Estimates from a network trained on simulations for real and hypothetical materials (not calculations).

compound  symmetry  functional  work function [eV]
MnRuGa6(210) surface  Pmn21  ML-r2SCAN  4.32
Rb2KAg9Au6(10-12) surface  P6/mmm  ML-r2SCAN  3.50
Ti2Fe(110) surface  I4/mcm  ML-r2SCAN  3.48
Hf2In2Sn3N2(011) surface  Cmcm  ML-PBEsol  4.11